Properties predicted by machine learning for real and hypothetical materials (not simulated directly)

ML-r²SCAN with HSE06 band edges predicts that Li at the Sr position (Li_{Sr}) in ScBiSr2O6 (space group #14) (optimal growth conditions for forming the defect) (remark: further charges may be stable) has a charge-state -1 formation energy (EF at the VB maximum) of 3.5 eV.
ML-r²SCAN with HSE06 band edges gives Co on Y's site in Y4Al2O9 (space group P21/c) (in the growth that favours it most) (remark: further charges may be stable) a charge-state -1 formation energy (EF at the VB maximum) of 4.6 eV.
ML-r²SCAN with HSE06 band edges gives interstitial H in CuInSeS (space group I212121) (in the growth that favours it most) (remark: further charges may be stable) a charge-state -1 formation energy (EF at the VB maximum) of 3.0 eV.
ML-r²SCAN+rVV10 with HSE06 band edges gives Cu at the Zn position (Cu_{Zn}) in Zn4Te3O (space group #31) (optimal growth conditions for forming the defect) (remark: further charges may be stable) a charge-state -1 formation energy (EF at the VB maximum) of 1.2 eV.
ML-r²SCAN with HSE06 band edges gives interstitial H in Ca3Si8P14 (space group P21/c) (in the growth that favours it most) (remark: further charges may be stable) a charge-state -1 formation energy (EF at the VB maximum) of 2.5 eV.
ML-r²SCAN+rVV10 with HSE06 band edges predicts that F at the S position (F_{S}) in InCd2AgS4 (space group #121) (optimal growth conditions for forming the defect) (remark: further charges may be stable) has a charge-state -1 formation energy (EF at the VB maximum) of 3.4 eV.
ML-r²SCAN+rVV10 with HSE06 band edges predicts that Si at the Al position (Si_{Al}) in ordered Ga0.8Al0.2Sb (space group #160) (optimal growth conditions for forming the defect) (remark: further charges may be stable) has a charge-state -1 formation energy (EF at the VB maximum) of 2.6 eV.
ML-r²SCAN with HSE06 band edges predicts that O at the F position (O_{F}) in 4M-YSeF (optimal growth conditions for forming the defect) (remark: further charges may be stable) has a charge-state -1 formation energy (EF at the VB maximum) of 1.4 eV.
ML-r²SCAN with HSE06 band edges predicts that Pt at the Sr position (Pt_{Sr}) in SnSrN2 (space group #166) (optimal growth conditions for forming the defect) (remark: further charges may be stable) has a charge-state -1 formation energy (EF at the VB maximum) of 4.6 eV.
ML-r²SCAN+rVV10 with HSE06 band edges predicts that O vacancy in Cs4TeO3 (space group P-43m) (in the growth that favours it most) (remark: further charges may be stable) has a charge-state -1 formation energy (EF at the VB maximum) of 2.8 eV.
ML-r²SCAN with HSE06 band edges predicts that Li at the Zn position (Li_{Zn}) in ordered Cd0.5Zn0.5GeP2 (space group #82) (optimal growth conditions for forming the defect) (remark: further charges may be stable) has a charge-state -1 formation energy (EF at the VB maximum) of 1.1 eV.
ML-r²SCAN+rVV10 with HSE06 band edges predicts that a H interstitial defect (H_{i}) in PtS2 (space group #166) (optimal growth conditions for forming the defect) (remark: further charges may be stable) has a charge-state -1 formation energy (EF at the VB maximum) of 3.0 eV.
ML-r²SCAN+rVV10 with HSE06 band edges predicts that C at the As position (C_{As}) in ordered AlSb0.75As0.25 (space group #215) (optimal growth conditions for forming the defect) (remark: further charges may be stable) has a charge-state -1 formation energy (EF at the VB maximum) of 2.1 eV.
ML-r²SCAN with HSE06 band edges gives Sn at the In position (Sn_{In}) in In5AgSe8 (space group #216) (optimal growth conditions for forming the defect) (remark: further charges may be stable) a charge-state -1 formation energy (EF at the VB maximum) of 1.4 eV.
ML-r²SCAN with HSE06 band edges gives C at the O position (C_{O}) in GeSi2O6 (space group #15) (optimal growth conditions for forming the defect) (remark: further charges may be stable) a charge-state -1 formation energy (EF at the VB maximum) of 9.0 eV.
ML-r²SCAN with HSE06 band edges gives a native N interstitial (N_{i}) in GaB3N4 (space group #6) (optimal growth conditions for forming the defect) (remark: further charges may be stable) a charge-state -1 formation energy (EF at the VB maximum) of 8.6 eV.